Surrogate-model predictions

hexagonal beryllium (101̄0)/cubic copper (100) stack by ML-r2SCAN+rVV10 → ideal work of separation 3.5 J m⁻²
calcium (001) deposited on W-terminated ditungsten boride (001) (CuAl2 structure) by ML-r2SCAN+rVV10 (remark: this method has passed no lab check, and failed one on pairs that react) → ideal work of separation 2.5 J m⁻²
R-3m Ba3V2O8(0001) on R-3 CaPtF6(01-12) by ML-r2SCAN+rVV10 → ideal work of separation 0.4 J m⁻²
trigonal discandium carbide (0001)/cubic Co₂MnSi (111) stack by ML-r2SCAN+rVV10 → ideal work of separation 3.6 J m⁻²
cubic dysprosium dihydride (110)/tetragonal tin monoxide (001) stack by ML-r2SCAN+rVV10 (remark: this method failed a lab check: work of separation) → ideal work of separation 0.5 J m⁻²
Fm-3m Rh(100) on I4/mcm Ta2B(001) by ML-r2SCAN+rVV10 → ideal work of separation 6 J m⁻²
I4/mmm Pa(110) on Fm-3m NaCl(100) by ML-r2SCAN+rVV10 (remark: this method failed a lab check: work of separation) → ideal work of separation 0.6 J m⁻²
Pm-3m HfRu(110) on P-3m1 MgAl2C2(0001) by ML-r2SCAN+rVV10 (remark: this method failed a lab check: work of separation) → ideal work of separation 2.5 J m⁻²